Estimates, from a fitted model

Columns: ML-estimated band gap [eV]; ML-estimated average atomic volume [Å³]; ML-estimated formation enthalpy [eV/atom]; ML-estimated rigidity modulus [GPa]
RbHgSbS0.45Se2.55 = 1.77 30 -0.59 10
Li2Cd0.04Zn0.96Ge = 1.13 14.7 -0.38 36
Y(NaSe)3 = 2.72 26 -1.6 18
SrMnSn2S5 = 1.21 23 -1.1 23
Nb2S0.02O2.98 = 0.45 12.2 -2.6 90
AgFe2BiO5 = 1.85 12.7 -1.3 45
SrZn3Se4 = 2.61 24 -1.2 24
H2C0.96IBrO0.04 = 3.07 21 -0.09 4.3
Cu8Ag2GeSe7 = 0.89 19.0 -0.22 21
Bi2Se1.99Te1.01 = 0.24 30 -0.25 20
Cu0.55Ag0.4InTe1.96O0.04 = 0.86 31 -0.32 17
Si0.0581Ge0.9109Ga0.026Mo0.005O2 = 4.85 12.7 -2.0 39
Ni2NF = 2.40 9.9 -0.75 67
SnZr0.74Ti0.26Se3 = 0.84 25 -1.0 19
CdCu0.2Ba0.8O2 = 2.13 16.3 -1.9 36
CoSnNbO6 [P42nm] = 2.12 11.0 -2.1 100
Mg0.9Zn0.1WO4 = 4.10 11.0 -2.6 65
Cd0.15Zn0.85S0.5Se0.5 = 2.76 22 -0.9 28
LaTb3S2O8 = 4.23 14.2 -3.1 52
GeK2O4Sr = 4.78 16.6 -2.4 26
Sn0.96Ga0.04S = 1.12 25 -0.51 20
NaPr2TaO6 = 4.35 13.7 -3.3 57
In2RuO5 = 1.11 11.9 -1.6 66
Sn0.1Mn0.9Se0.9S0.1 = 1.91 22 -0.77 23
RbSmGa6S11 = 3.13 23 -1.2 20
BaZr0.91Zn0.09O3 = 4.80 14.6 -3.6 90
LiSe2 = 1.50 21 -0.66 18
Cs2NaAuCl6 = 1.98 30 -1.5 8
ZnGa1.8In0.2Te4 = 1.60 30 -0.48 21
LiI0.9Br0.1 = 5.84 27 -1.4 12
SnZr0.8Ti0.2O3 = 2.52 15.3 -2.7 32
Cs3Gd3Mg2Se8 = 3.10 32 -1.9 16